Learned estimates of DFT results for known or invented materials (not first-principles results):

Within ML-r2SCAN+rVV10 on a learned potential's paths, O vacancy hopping in monoclinic Pb2Mn3O8 in C2/m (ion charge: -2, path: the easiest) is found to have a migration barrier of 0.9 eV.